Task: estimate the ML-DFT-r2SCAN result for Er$_4$TiIn$_4$Sn$_4$O$_{22}$ (space group P$\bar{1}$, #2).
Answer: shear modulus 84 GPa

Task: estimate the ML-r²SCAN+rVV10 result for HgZr2Se4 (space group P-3m1).
Answer: shear modulus 15 GPa

Q: What does ML-r²SCAN+U give for NbO3 (space group R32)?
A: The shear modulus is 45 GPa.

Task: estimate the ML-DFT-r2SCAN result for Al$_3$GaC$_3$ (space group C2, #5).
Answer: shear modulus 116 GPa

Task: estimate the ML-r²SCAN+rVV10 result for HgInS2 (space group Pmc21).
Answer: shear modulus 14 GPa

Task: estimate the ML-r²SCAN+rVV10 result for Mg$_3$SnAs$_4$ (space group I$\bar{4}$2m, #121).
Answer: shear modulus 15 GPa

Task: estimate the ML-DFT-r2SCAN result for NaHf$_4$GeN$_7$ (space group P2$_1$/c, #14).
Answer: shear modulus 83 GPa

Q: What does ML-DFT-r2SCAN give for RbCuHfSe$_3$ (space group P2$_1$/m, #11)?
A: The shear modulus is 20 GPa.